Estimated by a model fitted to DFT

Crystal & Symmetry & Case & Method & Remark & Result \\
\hline
HfZrO4 & Pc & nearest-neighbor pair of an extra, interstitial N atom and substitutional Si on the Zr sublattice, an ordered alloy & surrogate HSE06 & - & E_B (neutral) 1.07 eV \\
rutile TiO2 & - & Ga_Ti-La_Ti complex & ML-predicted HSE06 & - & energy lowering upon pairing, Ga_Ti(-1) + La_Ti(-1) → Ga_Ti–La_Ti(-2) 0.06 eV \\
zinc-blende GaAs & - & first-neighbour pair formed by Li at an interstitial site and interstitial Li & surrogate HSE06 & - & binding energy (positive if they attract) (Li_i(+1) + Li_i(+1) + 2 e⁻ → Li_i–Li_i(0)) -0.12 eV \\
rutile GeO2 & - & Fe on Ge's site next to Sc on Ge's site & estimated HSE06 & - & energy released by the reaction Fe_Ge(-1) + Sc_Ge(-1) → Fe_Ge–Sc_Ge(-2) -0.34 eV \\
rutile SnO2 & - & Fe on Sn's site next to Te on O's site & estimated HSE06 & - & binding energy (positive if they attract) (Fermi level at the conduction band's bottom) 0.6 eV \\
diamond cubic Si & - & complex of substitutional Ag on the Si site and an interstitial Li atom at nearest-neighbour separation & ML-HSE06 & shallow levels aren't counted & thermodynamic +1/0 level above the valence band 0.36 eV \\
SiC & - & +3 state of diffusing Fe interstitials, 3C & ML-predicted HSE06 & - & activation energy for migration 3.1 eV \\
InGaZnO4 & P2/m & Li on Zn's site next to Zr on In's site, an ordered alloy & surrogate HSE06 & shallow levels aren't counted & location of ε(+1/0) above the valence band edge 0.27 eV \\
2H-WS2 & P63/mmc & F substituting for S paired with a Si_W substitution & ML-HSE06 & - & binding energy for all-neutral constituents 1.62 eV \\
hafnon, HfSiO4 & - & nearest-neighbour pair of C substituting for Hf and the P_Hf substitutional defect & ML-estimated HSE06 & - & energy released by the reaction C_Hf(-2) + P_Hf(-3) → C_Hf–P_Hf(-5) 0.37 eV \\
InGaAs2 & P-4m2 & +2 state of interstitial He, ordered zinc-blende & ML-predicted HSE06 & - & rate-limiting migration barrier 0.73 eV \\
bulk 2H-MoS2 & - & rhenium on the molybdenum site paired with an extra, interstitial lithium atom & ML-estimated HSE06 & shallow levels aren't counted & +1/0 thermodynamic level (from VBM) 1.38 eV \\